PbFCl-type NdOCl(001) on a cubic InP(110) substrate, coincidence cell 2 by ML-r2SCAN+rVV10 with HSE06 band edges (remark: 4f levels left out) → ΔE_v (NdOCl relative to InP) -2.5 eV
AlSbTe8As6P2 in Pm by ML-DFT (r2SCAN) → ΔE_f 0.0 eV per atom
Be5Au/GaN(10-10) by ML-DFT (r2SCAN) → interface energy E_int -0.1 J m-2
Ga4TlAs3 in Amm2 by ML-r2SCAN+rVV10 (remark: without LO-TO splitting) → highest-frequency Γ mode without LO–TO splitting 264 cm⁻¹
Nb2Se4O11 in P-1 by ML-r2SCAN+U → modulus of rigidity 25 GPa
Sc3Hf2B4N3 in Cm by ML-DFT (r2SCAN) → modulus of rigidity 196 GPa
Cu2Ga2TeS3 in C2, N on Te's site by ML-r2SCAN with HSE06 band edges (remark: further charges may be stable) → (0/-1) acceptor level above the valence band 0.0 eV
amorphous Al58Hf29Mg13 oxide by ML-r2SCAN+rVV10 (remark: a learned potential made the glass) → Young's modulus (Y) 149 GPa
RuAs3O7 in C2221, neutral V_O, under oxygen-rich conditions by ML-DFT (r2SCAN) → defect formation energy 2.2 eV
Sb4Te3Se3 homobilayer by ML-r2SCAN+rVV10 (remark: this method failed a lab check) → work of adhesion (W_ad) 0.31 J m-2
Al8Fe12As2N3 in Cm by ML-DFT (r2SCAN) → bulk elastic modulus 125 GPa
a-Te-Ge-Se (31 at.% Ge and 31 at.% Se, balance Te) by ML-DFT (r2SCAN) (remark: a learned potential made the glass) → static dielectric constant 16
Ag3InCl7 in Cm by ML-hybrid DFT (HSE06) → predicted VBM–CBM gap 0.0 eV
Nb(110)/Nb2O5(111) (B-type pentoxide structure) by ML-r2SCAN+rVV10 with HSE06 band edges → Φ_Bn 0.3 eV
BaSb2O6 in P-31m, Ge_Sb by ML-hybrid DFT (HSE06) (remark: further charges may be stable) → (0/-1) acceptor level above the valence band 1.4 eV
SrHf3Te6 in C2/m, (130)-oriented surface by ML-r2SCAN+rVV10 → work function φ 4.0 eV
FeB4/diamond(100) by ML-r2SCAN with HSE06 band edges (remark: this method failed a lab check) → Φ_Bn 4.6 eV
Cu2GeSe2S in Imm2, (100)-oriented surface by ML-DFT (r2SCAN) → work function φ 5.3 eV
Ca4Ag2N in P63 by ML-DFT (r2SCAN) → room-temperature resistivity 39 μΩ·cm
a-Ti22.9Si14.6O37.5N25 by ML-DFT (r2SCAN) (remark: a learned potential made the glass) → predicted E_gap (incl. tail states) 1.9 eV
Ho8Cr7O28(CO4) in I222 by ML-r2SCAN+U → ΔE_f -2.8 eV per atom
CuZn(110)/W-terminated W2B(001) (CuAl2 structure) by ML-r2SCAN+rVV10 (remark: this method failed a lab check) → separation work 4.1 J m-2
NdLuF6 in P321 by ML-hybrid DFT (HSE06) (remark: 4f levels left out) → predicted VBM–CBM gap 9.9 eV
Ce4Mg4InN7 in P-1 by ML-DFT (r2SCAN) → modulus of rigidity 63 GPa